Machine-learning estimates, not calculations

formula; system; method; result
4H-SiC; complex of substitutional beryllium on the silicon sublattice and lutetium replacing a carbon atom; ML-estimated HSE06; stabilization energy of the pair in Be_Si(-1) + Lu_C(+2) → Be_Si–Lu_C(+1) 3.76 eV
polar orthorhombic HfO2; Sc substituting for Hf paired with Sn at a Hf site; ML-estimated HSE06; pair binding energy at total charge -1 0.05 eV
α-Al2O3; Fe_Al-O_i pair; ML-HSE06; binding energy of the -4 complex -0.55 eV